Compound & Functional & Remark & Electron barrier [eV] \\
\hline
3C-SiC(110) with a ZrAl$_3$ overlayer & ML-r2SCAN with HSE06 band edges & this method failed a lab check & 0.64 \\
YRh on Si(111) & ML-r2SCAN with HSE06 band edges & this method failed a lab check & 0.34 \\
GaN(10$\bar{1}$0) with a WB overlayer & ML-r2SCAN with HSE06 band edges & this method failed a lab check & 0.87 \\
AlP(001) with a RhSn overlayer & ML-r2SCAN with HSE06 band edges & this method failed a lab check & 0.82 \\
β-Ga$_2$O$_3$(001) with an YPt$_3$ overlayer & ML-r2SCAN with HSE06 band edges & this method failed a lab check & 0.31 \\
3C-SiC(001) with a TiPt$_8$ overlayer & ML-r2SCAN with HSE06 band edges & this method failed a lab check & 0.73 \\
InP(110) with a CrP$_2$ overlayer & ML-r2SCAN with HSE06 band edges & this method failed a lab check & 0.31 \\
ZnO(000$\bar{1}$) with a PtGe$_2$ overlayer & ML-r2SCAN with HSE06 band edges & this method failed a lab check & 0.24 \\